Machine-learning estimates for possibly hypothetical materials

Task: estimate the ML-DFT (r2SCAN) result for LaPd<sub>5</sub>Sn<sub>2</sub> (space group Immm, #71).
Answer: electrical resistivity at 300 K 31.1 uOhm cm

Q: What does ML-r2SCAN+rVV10 with HSE06 band edges give for trigonal CaIr<sub>2</sub>P<sub>2</sub> (10-10)/cubic BaSnO<sub>3</sub> (110)?
A: The ΔE<sub>v</sub> (film relative to the substrate) is 3.06 eV.

Task: estimate the ML-r2SCAN+rVV10 with HSE06 band edges result for orthorhombic V<sub>3</sub>B<sub>4</sub> (112)/tetragonal RbN<sub>3</sub> (100) (remark: this method failed a lab check).
Answer: φ<sub>Bn</sub> 2.40 eV

Q: What does ML-RPBE give for the (10-10) surface of CaAcSb2 (space group P63/mmc)?
A: The adsorption energy of CH<sub>3</sub> calculated with the RPBE functional is 0.80 eV.

Task: estimate the ML-r2SCAN+rVV10 result for Sc<sub>3</sub>Al<sub>3</sub>Ag<sub>3</sub>RuO<sub>12</sub> (space group P4/mmm, #123).
Answer: heat of formation -2.56 eV/atom

Q: What does ML-r2SCAN with HSE06 band edges give for PdZn on BAs(110) (remark: this method failed a lab check)?
A: The φ<sub>Bn</sub> is 1.48 eV.

Q: What does ML-DFT (r2SCAN) give for amorphous Zr50Ti45Al5 oxide (remark: a learned potential made the glass)?
A: The dielectric constant κ (static) is 25.2.

Q: What does ML-DFT (r2SCAN) give for Al<sub>5</sub>Se<sub>8</sub> (space group R-3m, #166) (remark: without LO-TO splitting)?
A: The highest phonon wavenumber at q = 0 (without LO–TO splitting) is 361 cm-1.

Q: What does ML-DFT (r2SCAN) give for a-(HfO<sub>2</sub>)<sub>0.71</sub>(B<sub>2</sub>O<sub>3</sub>)<sub>0.29</sub> (remark: a learned potential made the glass)?
A: The dielectric constant κ (static) is 11.8.

Q: What does ML-RPBE give for a (201)-oriented surface of Y<sub>3</sub>In<sub>2</sub>Cu<sub>2</sub>Sb<sub>4</sub>Pd (space group P4mm, #99)?
A: The RPBE adsorption energy of C is 3.50 eV.

Q: What does ML-RPBE give for a (001)-oriented surface of La<sub>5</sub>SiTe<sub>4</sub> (space group I4/m, #87)?
A: The RPBE adsorption energy of H is -0.08 eV.

Task: estimate the ML-hybrid DFT (HSE06) result for Rb2CoF4 (space group P4/mmm).
Answer: estimated E<sub>g</sub> 4.90 eV

Task: estimate the ML-hybrid DFT (HSE06) result for Mn on Ga's site in Ga3AlN4 (space group P-43m) (remark: further charges may be stable).
Answer: acceptor level (-1/0) above E<sub>v</sub> 1.79 eV

Q: What does ML-DFT (r2SCAN) give for Pb<sub>2</sub>Si<sub>3</sub>O<sub>6</sub>(TeO<sub>3</sub>)<sub>2</sub> (space group P2<sub>1</sub>3, #198) (temperature: 300)?
A: The average LTC at room temperature excluding isotope scattering, from r2SCAN Boltzmann transport calculations is 1.45 W/mK.

Q: What does ML-r2SCAN+rVV10 give for a-(BaO)<sub>0.667</sub>(La<sub>2</sub>O<sub>3</sub>)<sub>0.333</sub> (remark: a learned potential made the glass)?
A: The per-atom formation energy is -3.24 eV/atom.

Task: estimate the ML-DFT (r2SCAN) result for CaMnCu2SiGe (space group Cmm2).
Answer: plasma energy 3.29 eV